Estimates for ideal, clean interfaces

compound; functional; remark; work of separation [J/m²]
orthorhombic Pd₃Te₂(021)/rhombohedral Bi(011̄2) junction; ML-estimated r²SCAN+rVV10; -; 1.29
R-3m PtTe(0001) on P42/mnm SnO2(100); ML-estimated r²SCAN+rVV10; this method failed a lab check: work of separation; 0.37
cubic ZrC(100)/face-centered cubic Pt(100) junction; ML-estimated r²SCAN+rVV10; -; 3.97
hexagonal HfB₂(0001)/MgCu2-type HfMo₂(111) junction; ML-estimated r²SCAN+rVV10; -; 7.81
P4/mmm FeNi(001) on Pm-3m LaZn(100); ML-estimated r²SCAN+rVV10; -; 3.31
D019 Ti₃Al(0001)/hexagonal Ta₃AlC₂(0001) junction; ML-estimated r²SCAN+rVV10; -; 4.91
tetragonal Ti₅Si₄(101)/cubic TiC(100) junction; ML-estimated r²SCAN+rVV10; -; 2.93
P-3m1 Zr5Te6(11-20) on R-3m Ge4As2Te7(0001); ML-estimated r²SCAN+rVV10; this method failed a lab check: work of separation; 0.85